| Crystal | Theory | Remark | Result |
|---|---|---|---|
| junction between InAs0.75P0.25 and In0.125Ga0.875P (substrate: GaAs(001)) | ML-HSE06 + SOC | this method failed a lab check | barrier height for electrons going from InAs0.75P0.25 to In0.125Ga0.875P 0.6 eV |
| Si0.125Ge0.875/Al0.5Ga0.5As0.8125P0.1875 on GaAs(001) | ML-HSE06 + SOC | this method failed a lab check | barrier height for electrons going from Si0.125Ge0.875 to Al0.5Ga0.5As0.8125P0.1875 0.2 eV |
| junction between GaAs and In0.1875Al0.0625Ga0.75As0.125Sb0.875 (substrate: AlP0.25Sb0.75(001)) | ML-HSE06 + SOC | this method failed a lab check | barrier height for electrons going from GaAs to In0.1875Al0.0625Ga0.75As0.125Sb0.875 0.6 eV |
| junction between Zn0.5Cd0.5Se and InAs0.25P0.75 (substrate: GaAs(001)) | ML-HSE06 + SOC | this method failed a lab check | barrier height for electrons going from Zn0.5Cd0.5Se to InAs0.25P0.75 0.0 eV |
| junction between GaAs0.5Sb0.5 and In0.5625Al0.4375As (substrate: InAs(001)) | ML-HSE06 + SOC | this method failed a lab check | barrier height for electrons going from GaAs0.5Sb0.5 to In0.5625Al0.4375As 0.1 eV |
| junction between Zn0.3125Cd0.6875Se and Cd0.25Mg0.75S0.6875Se0.3125 (substrate: InP(001)) | ML-HSE06 + SOC | this method failed a lab check | barrier height for electrons going from Zn0.3125Cd0.6875Se to Cd0.25Mg0.75S0.6875Se0.3125 0.8 eV |
| junction between In0.6875Ga0.3125As0.4375P0.5625 and InAs (substrate: Zn0.5625Cd0.4375Se(001)) | ML-HSE06 + SOC | this method failed a lab check | barrier height for electrons going from In0.6875Ga0.3125As0.4375P0.5625 to InAs -0.4 eV |
| In0.125Ga0.875N/In0.3125Al0.625Ga0.0625N on ZnO(0001) | ML-HSE06 + SOC | this method failed a lab check | barrier height for electrons going from In0.125Ga0.875N to In0.3125Al0.625Ga0.0625N 0.2 eV |
| junction between Al0.375Ga0.625N and In0.0625Al0.3125Ga0.625N (substrate: ZnO(0001)) | ML-HSE06 + SOC | this method failed a lab check | barrier height for electrons going from Al0.375Ga0.625N to In0.0625Al0.3125Ga0.625N -0.2 eV |
| junction between GaAs and In0.75Ga0.25As0.1875P0.8125 (substrate: In0.1875Al0.8125P(001)) | ML-HSE06 + SOC | this method failed a lab check | barrier height for electrons going from GaAs to In0.75Ga0.25As0.1875P0.8125 -0.2 eV |
| junction between Zn0.5625Cd0.4375S and In0.75Al0.25As (substrate: MgS0.6875Se0.3125(001)) | ML-HSE06 + SOC | this method failed a lab check | barrier height for electrons going from Zn0.5625Cd0.4375S to In0.75Al0.25As -0.1 eV |
| junction between Si0.9375Ge0.0625 and Si0.96875Ge0.03125 (substrate: GaAs(001)) | ML-HSE06 + SOC | this method failed a lab check | barrier height for electrons going from Si0.9375Ge0.0625 to Si0.96875Ge0.03125 0.0 eV |